# A fitted model's guesses for possibly hypothetical materials

1. AgBi₂WO₈ (Cmmm): ML-HSE06 estimated band gap 0.0 eV